These calculated values have been blurred a little, so none is exact

wurtzite gallium nitride in #186, P-As pair (P(N)–As(N)) | approximate HSE06 | binding energy (positive if they attract) (As_N(+1) + P_N(+1) → As_N–P_N(+2)) 1.32 eV
monoclinic hafnium oxide in #14, Ti-Al pair (Ti(Hf)–Al(Hf)) | approximate HSE06 (remark: the host may rearrange around Al_Hf–Ti_Hf(+1)) | transition level below conduction band (+1/0) 5.18 eV